Neural-network predictions for materials that may not exist (not first-principles results):

Crystal  Symmetry  Theory  Plasma frequency [eV]
Sr2Fe3Co4Cu4SiAg3  Cmmm  ML-r2SCAN meta-GGA  3.5